Surrogate-model predictions

## tetragonal AgGaSe$_{2}$(101)/tetragonal ZnIn$_{2}$Te$_{4}$(100) interface
surrogate r²SCAN+rVV10 results
work of separation: 0.48 J/m²

## cubic TaC(100)/rhombohedral RbTbSe$_{2}$(0001) interface
surrogate r²SCAN+rVV10 results
remark: this method failed a lab check: work of separation
work of separation: 0.28 J/m²

## cubic ThRh$_{3}$(100)/orthorhombic Sr$_{3}$P$_{4}$(100) interface
surrogate r²SCAN+rVV10 results
remark: this method failed a lab check: work of separation
work of separation: 4.33 J/m²

## Co(0001)/Sn-ended Ti$_{2}$SnC(0001)
surrogate r²SCAN+rVV10 results
remark: this method has passed no lab check, and failed one on pairs that react
work of separation: 3.13 J/m²

## cubic YIr$_{2}$(100)/orthorhombic YScO$_{3}$(100) interface
surrogate r²SCAN+rVV10 results
remark: this method failed a lab check: work of separation
work of separation: 1.82 J/m²

## rhombohedral Ni$_{3}$Se$_{2}$(10$\bar{1}$1)/cubic Co$_{2}$FeAl(100) interface
surrogate r²SCAN+rVV10 results
work of separation: 2.47 J/m²

## cubic ZrC(100)/tetragonal ZnSb$_{2}$O$_{6}$(100) interface
surrogate r²SCAN+rVV10 results
remark: this method failed a lab check: work of separation
work of separation: 2.15 J/m²

## cubic Th(100)/rhombohedral AgScO$_{2}$(01$\bar{1}$2) interface
surrogate r²SCAN+rVV10 results
remark: this method failed a lab check: work of separation
work of separation: 2.53 J/m²

## tetragonal TaRu(101)/orthorhombic Ta$_{3}$S$_{2}$(010) interface
surrogate r²SCAN+rVV10 results
work of separation: 2.03 J/m²

## cubic RbMnF$_{3}$(100)/cubic CaSe(100) interface
surrogate r²SCAN+rVV10 results
work of separation: 1.11 J/m²

## orthorhombic NiB(010)/hexagonal MoP(0001) interface
surrogate r²SCAN+rVV10 results
work of separation: 4.73 J/m²

## tetragonal KN$_{3}$(100)/tetragonal CaCrO$_{4}$(100) interface
surrogate r²SCAN+rVV10 results
work of separation: 0.73 J/m²